Estimates for ideal, clean interfaces

crystal	theory	remark	work of separation (WoS) [J m-2]
Ta$_2$B(101)/Sb(0001) interface	ML-predicted r2SCAN+rVV10	-	2.56
Pnnm PtGe2(010) on Pnma Cr3C2(001)	ML-predicted r2SCAN+rVV10	-	3.11
Sb$_2$Te(0001)/NbSb$_2$(20$\bar{1}$) interface	ML-predicted r2SCAN+rVV10	-	0.54
SrPd$_2$(111)/Zr$_2$N$_2$S(0001) interface	ML-predicted r2SCAN+rVV10	this method failed a lab check: work of separation	1.59
OsSi(100)/Ag$_2$BaGeS$_4$(001) interface	ML-predicted r2SCAN+rVV10	-	1.72
P2/c ZnWO4(010) on P3121 GaAsO4(01-12)	ML-predicted r2SCAN+rVV10	-	0.58
Pnma NiSi(001) on P42/nmc HgI2(001)	ML-predicted r2SCAN+rVV10	this method failed a lab check: work of separation	0.6
Fm-3m Ca(111) on P-31c Ti6O(10-10)	ML-predicted r2SCAN+rVV10	-	1.9
CrO$_2$(101)/YIr$_2$(110) interface	ML-predicted r2SCAN+rVV10	-	3.23
FeNi$_3$(110)/tetragonal ZrO$_2$(001) interface	ML-predicted r2SCAN+rVV10	this method failed a lab check: work of separation	1.81
Ti$_3$InN(100)/RbAu(110) interface	ML-predicted r2SCAN+rVV10	this method failed a lab check: work of separation	1.23
Pm-3m Sr3BiN(110) on F-43m SiC(110)	ML-predicted r2SCAN+rVV10	-	1.98
Pnma IrGe(001) on Cmce Bi2TeO6(010)	ML-predicted r2SCAN+rVV10	this method failed a lab check: work of separation	1.65
Sr$_2$Nb$_5$O$_9$(001)/V$_8$N(100) interface	ML-predicted r2SCAN+rVV10	-	2.7
Fm-3m PbTe(100) on I41/a CaMoO4(001)	ML-predicted r2SCAN+rVV10	-	0.33
Fm-3m Co2MnSi(111) on P6/mmm ThNi2(0001)	ML-predicted r2SCAN+rVV10	-	5.08